Neural-network predictions (not first-principles results).

ML-r²SCAN+rVV10 with HSE06 band edges run on Pm-3m HoHg(100) on P-6m2 GaSe(0001) (remark: this method failed a lab check; 4f levels left out) finished: φBn = 1.3 eV
ML-r²SCAN+rVV10 with HSE06 band edges run on MoSi₂(001) [I4/mmm] contact to SiO₂(100) [P4₁2₁2], lattice match 4 (remark: this method failed a lab check) finished: φBn = 3.3 eV
ML-r²SCAN+rVV10 with HSE06 band edges run on P-421c Pd4S(100) on Fm-3m AgBr(111) (remark: this method failed a lab check) finished: φBn = 1.0 eV
ML-r²SCAN+rVV10 with HSE06 band edges run on P63/mmc Ru(10-10) on Fm-3m Cs2SnCl6(111) (remark: this method failed a lab check) finished: φBn = 0.2 eV
ML-r²SCAN+rVV10 with HSE06 band edges run on ZrSiSe(001) [P4/nmm] contact to Ag₂O₃(110) [Fdd2] (remark: this method failed a lab check) finished: φBn = 0.2 eV
ML-r²SCAN+rVV10 with HSE06 band edges run on W(100) [Im-3m] contact to Ag₂BaSnS₄(001) [I222] (remark: this method failed a lab check) finished: φBn = 0.9 eV
ML-r²SCAN+rVV10 with HSE06 band edges run on Fm-3m Pt(111) on Pm-3m RbHgF3(100) (remark: this method failed a lab check) finished: φBn = 1.0 eV
ML-r²SCAN+rVV10 with HSE06 band edges run on WTe₂(001) [Pmn2₁] contact to CaSnF₆(01-12) [R-3] (remark: this method failed a lab check) finished: φBn = 1.3 eV
ML-r²SCAN+rVV10 with HSE06 band edges run on Ni₃S₂(10-11) [R32] contact to MoTe₂(0001) [P6₃/mmc] (remark: this method failed a lab check) finished: φBn = 0.5 eV
ML-r²SCAN+rVV10 with HSE06 band edges run on NiSb(10-10) [P6₃/mmc] contact to Ge₂Sb₂Te₅(0001) [P-3m1] (remark: this method failed a lab check) finished: φBn = 0.2 eV
ML-r²SCAN+rVV10 with HSE06 band edges run on P63/mmc C(0001) on Pnma SrCaSi(001) (remark: this method failed a lab check) finished: φBn = 0.7 eV
ML-r²SCAN+rVV10 with HSE06 band edges run on C2/m NbAs2(10-1) on R3m GeTe(11-20) (remark: this method failed a lab check) finished: φBn = 0.8 eV
ML-r²SCAN+rVV10 with HSE06 band edges run on Nb₄O₅(100) [P4₂/nmc] contact to PbSe(100) [Fm-3m] (remark: this method failed a lab check) finished: φBn = -0.2 eV
ML-r²SCAN+rVV10 with HSE06 band edges run on SrSn(010) [Cmcm] contact to SiGe(110) [F-43m] (remark: this method failed a lab check) finished: φBn = 0.9 eV
ML-r²SCAN+rVV10 with HSE06 band edges run on As(0001) [R-3m] contact to ZnSiAs₂(110) [I-42d] (remark: this method failed a lab check) finished: φBn = 0.9 eV
ML-r²SCAN+rVV10 with HSE06 band edges run on Mo(110) [Im-3m] contact to ThOTe(001) [P4/nmm] (remark: this method failed a lab check) finished: φBn = -0.2 eV